Throughout this document, values are a machine-learned model's estimates of what the named functional would produce, not calculations or measurements. Some random noise has been added.

As for an extra Li atom on the monolayer immediately neighbouring a single H atom replacing Se in monolayer MoSe2, the binding energy (energy released when two neutral defects form a neutral pair) with estimated DFT-HSE06 comes out at 1.6 eV.
In the case of a Zr–Ti defect pair (Zr_In–Ti_i) in InP, the binding energy (neutral pair from neutral constituents, energy released on pairing) from estimated DFT-HSE06 is 0.79 eV.
For monolayer WSe2 with an added H atom on top of the layer sitting right next to the Hf-on-W substitution, estimated DFT-HSE06 gives the pair binding energy (energy of the isolated neutral defects minus that of the neutral pair) as 2.5 eV.
Method: estimated DFT-HSE06; property: binding energy of the complex for neutral defects (isolated defects minus complex); structure: Zn on Al's site next to interstitial B in α-Al2O3 (R-3c); value: 7.7 eV.
Property: binding energy (positive if they attract) (between neutral defects); system: Ni on Ga's site next to Zr on Ga's site in zinc-blende GaP (F-43m); estimated DFT-HSE06 value: 0.75 eV.
Question: For the Liᵢ–Nᵢ pair in tetragonal strontium titanate (I4/mcm, #140), what is the E_bind for neutral pair from neutral constituents (positive = bound) in estimated DFT-HSE06? Answer: 3.0 eV.
The binding energy E_b for neutral pair from neutral constituents (isolated defects minus complex) for B incorporated on the Sn sublattice next to the Co interstitial in cassiterite (stannic oxide), according to estimated DFT-HSE06, is about 4.4 eV.
Note on a vacancy of O next to As on O's site in wurtzite BeO (P63mc): binding energy of the complex (> 0 is attractive) for neutral defects with estimated DFT-HSE06 is 3.5 eV.
For chromium at the zinc position adjacent to fluorine at the selenium position in ZnSe, the association energy for neutral pair from neutral constituents (positive means attraction) expected from estimated DFT-HSE06 is 0.6 eV.
Within estimated DFT-HSE06, the binding energy of the complex for neutral pair from neutral constituents (positive = bound) for interstitial B next to interstitial Ni in zinc-blende AlAs (F-43m) comes to about 1.8 eV.
Within estimated DFT-HSE06, the E_b (neutral defects, positive means attraction) for the Ta_{i}-Te_{S} associate in 2H-WS2 comes to 0.1 eV.
If you need the neutral binding energy (referenced to the two isolated neutral defects, positive if pairing is favoured) for an adsorbed Fe atom adjacent to one Ni atom adsorbed on the sheet in monolayer WS2, estimated DFT-HSE06 gives 1.2 eV.
For La on Ga's site next to interstitial vanadium in zinc-blende GaSb (F-43m), the E$_{bind}$ (neutral defects, energy released on pairing) at the estimated DFT-HSE06 level of theory is about 1.29 eV.
What does estimated DFT-HSE06 give for the association energy (neutral pair from neutral constituents, positive means attraction) of the Pd-Ca pair (Pdᵢ–Ca_Al) in corundum (Al₂O₃)? about 5.8 eV.
Evaluating the defect-defect binding energy for the Ca_Mo substitutional defect directly beside one Zn atom in place of a host Mo atom in monolayer MoSe2 (remark: all defects neutral) with estimated DFT-HSE06 gives 1.3 eV.
